Approximate values from a learned model for known or invented materials

| crystal | symmetry | case | functional | ionization potential [eV] |
|---|---|---|---|---|
| CsAl2TlSb2O7 | Imm2 | (010) surface, from the bulk band edges | ML-r2SCAN | 5.6 |
| CsZn2AlSe4(001) surface | I-42m | from the bulk band edges | ML-r2SCAN+rVV10 | 2.9 |
| C5H5Br5(211) surface | P21/c | from the bulk band edges | ML-r2SCAN+rVV10 | 6.7 |
| Ni2PtO4(151) surface | Cmmm | from the bulk band edges | ML-r2SCAN+U | 6.1 |
| Fe2Mn(TiO4)(Ti2O7) | P21/c | (011)-oriented surface, from the bulk band edges | ML-r2SCAN+U | 7.4 |
| KCuUS3(100) surface | Cmcm | from the bulk band edges | ML-HSE06 | 5.0 |
| AsOF3(21-1) surface | P-1 | from the bulk band edges | ML-HSE06 | 11.0 |
| Gd2YH3O3 | Imm2 | (010) surface, from the bulk band edges | ML-r2SCAN | 5.3 |
| Lu(OH)2Br | P21/m | (100) surface, from the bulk band edges | ML-r2SCAN+rVV10 | 7.0 |
| MgS | Pnma | (100) surface, from the bulk band edges | ML-r2SCAN+rVV10 | 6.3 |
| Mg5O2(PO4)2(001) surface | P-1 | from the bulk band edges | ML-HSE06 | 7.8 |
| Y2O3(0001) surface | P-3m1 | from the bulk band edges | ML-HSE06 | 7.1 |
| K2Mn(SO4)2(011) surface | P21/c | from the bulk band edges | ML-HSE06 | 6.2 |
| MgSb2F12 | P-1 | (01-1) surface, from the bulk band edges | ML-r2SCAN+rVV10 | 11.4 |
| FrHgF3 | Pm-3m | (110) surface, from the bulk band edges | ML-HSE06 | 7.7 |
| Sc2S3 | Fddd | (103) surface, from the bulk band edges | ML-r2SCAN | 5.8 |
| Sb4Se5S | P-3m1 | (11-20) surface, from the bulk band edges | ML-HSE06 | 4.9 |
| C4H10ONBr | P21/c | (110) surface, from the bulk band edges | ML-r2SCAN+rVV10 | 6.4 |
| Rb6Ag5Sb3TeS13 | P-1 | (010) surface, from the bulk band edges | ML-r2SCAN+rVV10 | 4.5 |
| LaCu3As2O10(100) surface | P21/c | from the bulk band edges | ML-r2SCAN+U | 6.7 |
| Mg4V3O7(20-1) surface | C2/m | from the bulk band edges | ML-HSE06 | 2.8 |
| K3PO4·7H2O(001) surface | P21 | from the bulk band edges | ML-HSE06 | 6.9 |
| Ba3Al4V14Cr6O50(110) surface | C2 | from the bulk band edges | ML-HSE06 | 6.3 |
| Ni(Ir4H6P8)(P3)2 | P-1 | (01-1) surface, from the bulk band edges | ML-HSE06 | 5.5 |